## a-SiO$_2$/a-HfO$_2$ heterostructure with a ternary oxide interlayer of 75 cation% In and 25 cation% Be
ML-r2SCAN results
remark: a learned potential made the glass; this method failed a lab check; the HfO2 is largely crystalline
threshold voltage shift: -0.110 V

## monoclinic K$_2$Tl$_2$Ga$_3$Te$_6$S in C2/m, temperature: 300
ML-r2SCAN+rVV10 results
r2SCAN-BTE orientationally averaged lattice thermal conductivity at 300 K in the isotopically pure limit: 0.324 W/m·K